Machine-learning estimates, not calculations

The Mg_Si-P_Si complex in zircon-type ZrSiO4 was studied in surrogate HSE06, where its Fermi-level-dependent binding energy at the valence band's top equals 0 eV. The Pd_Si-Te_Si complex in diamond cubic Si in Fd-3m was studied in ML-estimated HSE06, where its charge-conserving binding energy for Pd_Si(0) + Te_Si(+2) → Pd_Si–Te_Si(+2) equals 0.85 eV. Within ML-predicted HSE06, Mg on Zn's site next to interstitial Cl in wurtzite ZnO is found to have a binding energy of the neutral pair of 0.13 eV. A complex of an Y atom occupying a Ga site and Zn replacing a Ga atom in wurtzite GaN was studied in ML-estimated HSE06, where its binding energy (positive if they attract) (between neutral defects) equals 0.12 eV. The nearest-neighbour configuration of a single Mg atom replacing C and Ni at an interstitial site in cubic diamond (C) was studied in ML-estimated HSE06, where its binding energy of the +2 complex equals 2.5 eV. Within ML-estimated HSE06, the C_O-Y_Ga pair in monoclinic Ga2O3 is found to have a binding energy (positive if they attract) (C_O(+4) + Y_Ga(0) → C_O–Y_Ga(+4)) of -0.44 eV. A complex of a carbon atom occupying a gallium site and titanium replacing a gallium atom in ZB GaAs was studied in estimated HSE06, where its binding energy (positive if they attract) (Fermi level at the conduction band's bottom) equals 0.34 eV. Nb occupying one Hf site and one Be atom in place of a host Hf atom side by side in monoclinic HfO2 was studied in ML-HSE06, where its energy lowering upon pairing, Be_Hf(-2) + Nb_Hf(-1) → Be_Hf–Nb_Hf(-3) equals -0.22 eV. C occupying one Hf site as a nearest neighbour of Sr occupying one Hf site in Hf0.5Zr0.5O2 in hafnia's polar orthorhombic form, with Hf and Zr in alternate (001) planes was studied in ML-estimated HSE06, where its pair binding energy (C_Hf(-4) + Sr_Hf(-2) → C_Hf–Sr_Hf(-6)) equals -0.42 eV. Within ML-predicted HSE06, Zn in place of one Ge atom paired with a Ni atom at an interstitial site in germanium is found to have a complex binding energy for total charge -1 of 0.69 eV. Within estimated HSE06, a nearest-neighbor pair of a Pd_Ge substitution and an Ag atom occupying a Ge site in SiGe, ordered as zinc blende (the real alloy is random) is found to have a binding energy of the pair in charge state -1 of 0.66 eV. Within ML-predicted HSE06, the Si_Al-Na_i complex in α-Al2O3 is found to have a complex binding energy for total charge +2 of -0.34 eV.